{"compound": "F-43m CuI(100) on P63/mmc Li3P(0001), fit 4", "method": "ML-r2SCAN+rVV10 with HSE06 band edges", "valence band discontinuity ΔE_v (positive if higher in CuI) [eV]": -0.4}